At the ML-r2SCAN+rVV10 with HSE06 band edges level, CuZn(110) on CaZrO3(001) (orthorhombic perovskite structure) shows an electron barrier of 1.93 eV.
According to ML-r2SCAN+rVV10 with HSE06 band edges, cadmium (0001) deposited on orthorhombic perovskite-structured yttrium orthoaluminate (010) has an electron barrier of 3.53 eV.
According to ML-r2SCAN+rVV10 with HSE06 band edges, copper (001) deposited on antifluorite-structured lithium oxide (111) has an electron barrier of 4.61 eV.
At the ML-r2SCAN+rVV10 with HSE06 band edges level, lead (111) deposited on orthorhombic perovskite-structured lanthanum scandate (001) shows an electron barrier of 2.47 eV.
At the ML-r2SCAN+rVV10 with HSE06 band edges level, osmium (0001) deposited on fluorite-structured cadmium fluoride (110) shows an electron barrier of 0.82 eV.
At the ML-r2SCAN+rVV10 with HSE06 band edges level, osmium (0001) deposited on titanium dioxide (001) (anatase type) shows an electron barrier of 0.48 eV.
At the ML-r2SCAN+rVV10 with HSE06 band edges level, CuPd (110) deposited on silica (110) (rutile type) shows an electron barrier of 3.72 eV.
According to ML-r2SCAN+rVV10 with HSE06 band edges, silver (001) deposited on X1 oxyorthosilicate-structured lanthanum oxyorthosilicate (−101) has an electron barrier of 2.81 eV.
At the ML-r2SCAN+rVV10 with HSE06 band edges level, lead (111) deposited on rock salt-structured potassium chloride (110) shows an electron barrier of 2.77 eV.
At the ML-r2SCAN+rVV10 with HSE06 band edges level, cerium (001) deposited on rhombohedral trifluoride-structured aluminum fluoride (11−20) shows an electron barrier of 2.31 eV.
At the ML-r2SCAN+rVV10 with HSE06 band edges level, zinc (0001) deposited on orthorhombic perovskite-structured calcium titanate (100) shows an electron barrier of 0.19 eV.
At the ML-r2SCAN+rVV10 with HSE06 band edges level, nickel (111) deposited on wurtzite-structured aluminum nitride (11−20) shows an electron barrier of 3.10 eV.
At the ML-r2SCAN+rVV10 with HSE06 band edges level, gold (001) deposited on lithium niobate-structured lithium niobate (11−20) shows an electron barrier of 1.15 eV.
According to ML-r2SCAN+rVV10 with HSE06 band edges, potassium (110) deposited on hafnium oxide (101) (tetragonal zirconia type) has an electron barrier of 0.82 eV.
According to ML-r2SCAN+rVV10 with HSE06 band edges, Ag(111) on Li2CO3(001) (zabuyelite structure) has an electron barrier of 3.86 eV.
At the ML-r2SCAN+rVV10 with HSE06 band edges level, vanadium (110) deposited on sinoite-structured disilicon dinitride oxide (110) shows an electron barrier of 3.51 eV.